Estimates, from a fitted model

# ML-estimated band gap [eV]
KNb₃Mo₂O₁₂ = 1.87
Si₁₇H₁₀ = 2.16
PrYTe₃ = 0.87
La₁.₄₉Hf₀.₅₁O₂.₂₈N₀.₆₆ = 2.71
Pnma HoGaO3 = 5.42
In₀.₈₅Al₀.₁₅Ag₁.₇₅Sb₅.₇₅Se₁₁ = 0.98
TaMgO₃ = 1.40
Nd₀.₈Y₁.₂MoSe₂O₁₀ = 3.37
Sm3SO7 = 5.48
Mo₂Li₂O₇ (P1̄, No. 2) = 3.54
Ge₀.₇₄V₀.₁₈₉As₀.₀₂₁O₂ = 3.32
AlCu₀.₀₈Ag₁.₉₂InTe₄ = 1.52
KBa4Ga5Se12 = 2.50
Sr₄.₉₄Ca₀.₀₆As₃ClO₁₂ = 5.25
NaNb3(SeO6)2 = 3.52
NiAl₄O₇ = 4.53
Ag₂CaGeTe₄ = 0.81
Ba₂Co₀.₃Cu₀.₇B₆O₁₂ = 3.02
AgVAs₂S₆ = 1.17
SrSbIO2 = 3.23
ordered BaSrB₂O₅ = 5.45
MgHg2ZnTe4 = 1.00
Sm₀.₀₈La₀.₉₂H₂.₉ = 1.89
MnCaH₃N₃ = 1.98
Ni₀.₉₅Mn₀.₀₅O = 3.67
Hg₃Te₃SeO₁₂ = 3.36
KAg5(PS4)2 = 2.56
In₀.₂Ga₀.₈Zr₄S₈ = 1.08
CsGeTaSe₅ = 1.36
Hg₂Cu₃Ga₃O₈ = 1.73
PrV₀.₈As₀.₂O₄ = 3.27
SnZn₂C₂ = 1.14